Rough figures, taken from calculations and perturbed at random

Within approximate HSE06, N on Si's site next to S on Si's site in diamond cubic Si (Fd-3m) is found to have a transition level above valence band (+1/0) of 1.41 eV. A defect pair of a vacancy on the O sublattice and the H interstitial (V_{O}–Hᵢ) in monoclinic hafnium(IV) oxide was studied in approximate HSE06 (remark: at or just beyond a band edge in HSE06), where its transition level above valence band (-2/-3) equals 5.6 eV. A defect pair of a N-for-O substitution and the H interstitial (N_{O}–Hᵢ) in rhombohedral perovskite lanthanum aluminium oxide was studied in approximate HSE06, where its binding energy (positive if they attract) (N_O(-1) + H_i(-1) → N_O–H_i(-2)) equals -0.72 eV. A defect pair of a Ga-for-Al substitution and a vacancy on the O sublattice (GaAl–VO) in alpha-aluminum(III) oxide was studied in approximate HSE06, where its transition level above valence band (0/-1) equals 6.73 eV.